Surrogate-model predictions for real and hypothetical materials:

ML-r²SCAN+rVV10 run on bilayer CrTe2 (remark: this method failed a lab check) finished: energy per unit area required to separate the layers = 0.509 J m⁻²
ML-r²SCAN+rVV10 run on glassy B32.1La10.7O43.5N13.7 (remark: a learned potential made the glass) finished: ΔE_form = -2.45 eV atom⁻¹
ML-r²SCAN with HSE06 band edges run on AlGaN2(10-10)/VSb2 interface (remark: this method failed a lab check) finished: barrier height ΦBn = 1.54 eV
ML-RPBE run on Al3Co4Ge (001) surface (Pmmm) finished: DFT (RPBE) adsorption energy for N* = -0.28 eV